Values estimated by a neural network for real and hypothetical materials:

[ML-r2SCAN] palladium platinum arsenide (PdPt5As) (space group I-42d): B/G ratio = 4.92
[ML-r2SCAN] Sr-Mg-Ga compound Sr3Mg4Ga4 (space group Immm): B/G ratio = 1.55
[ML-r2SCAN+rVV10] C8H8MgN2O6 (space group P21/c): B/G ratio = 2.03
[ML-r2SCAN+rVV10] francium beryllium arsenide (FrBe4As3) (space group P4/mmm): B/G ratio = 1.51
[ML-r2SCAN] Cu3SnSe2S2 (space group C2): B/G ratio = 2.85
[ML-r2SCAN] LaZnGe3Pt16 (space group Pm): B/G ratio = 3.72
[ML-r2SCAN] calcium nickel platinum carbide (Ca3Ni6PtC2) (space group R-3m): B/G ratio = 2.25
[ML-r2SCAN] Sc6In2CuSn2Au (space group C2/c): B/G ratio = 2.13
[ML-r2SCAN] KTi2(AsO4)3 (space group R-3c): B/G ratio = 2.24
[ML-r2SCAN] Pr2ScMnZn17Co4 (space group Fd-3m): B/G ratio = 1.93
[ML-r2SCAN] nickel zinc silicide (Ni4Zn3Si) (space group P4/mmm): B/G ratio = 3.05
[ML-r2SCAN] rubidium titanium fluoride (Rb2TiF6) (space group P-3m1): B/G ratio = 1.88
[ML-r2SCAN+rVV10] Ba5OTe4 (space group I4): B/G ratio = 1.80
[ML-r2SCAN+rVV10] CaBiTe2F (space group P4/nmm): B/G ratio = 2.38
[ML-r2SCAN+rVV10] SbSeBr (space group Pnma): B/G ratio = 1.91
[ML-r2SCAN] SiGe2Sb6Ir6 (space group C2/m): B/G ratio = 1.96
[ML-r2SCAN] AgZnSe2 (space group R-3m): B/G ratio = 3.14
[ML-r2SCAN] Cs-Mg-Zn-Sn compound Cs2MgZn3Sn4 (space group P-4m2): B/G ratio = 1.65
[ML-r2SCAN+rVV10] Hf4WC4N (space group I4/m): B/G ratio = 1.31
[ML-r2SCAN] zirconium tin carbide (Zr2SnC) (space group P63/mmc): B/G ratio = 1.55
[ML-r2SCAN] La3Ta8SnOs (space group Imm2): B/G ratio = 2.96
[ML-r2SCAN] YTiSbO6 (space group P-31c): B/G ratio = 2.12
[ML-r2SCAN] Ti3Ni4Ga2 (space group P-3m1): B/G ratio = 3.94
[ML-r2SCAN] thorium nickel rhodium silicide (ThNiRhSi) (space group F-43m): B/G ratio = 6.00
[ML-r2SCAN] Sc8P3NSn4 (space group R3m): B/G ratio = 1.68
[ML-r2SCAN] NaY3Sc2TiCu3S11 (space group Cmc21): B/G ratio = 1.93
[ML-r2SCAN] Co-Ni-Cu compound CoNi2Cu2 (space group Cmcm): B/G ratio = 2.49
[ML-r2SCAN+rVV10] Ba3Sr3La2Sc2S12 (space group I-4m2): B/G ratio = 1.82
[ML-r2SCAN] titanium manganese boride (Ti2MnB2) (space group P4/mbm): B/G ratio = 1.167
[ML-r2SCAN] Cs2TcBr4F2 (space group Cmce): B/G ratio = 2.03
[ML-r2SCAN+rVV10] Ge3PPo6 (space group P21/m): B/G ratio = 2.56
[ML-r2SCAN] palladium manganese cobalt carbide (PdMnCo2C) (space group P4/mmm): B/G ratio = 2.20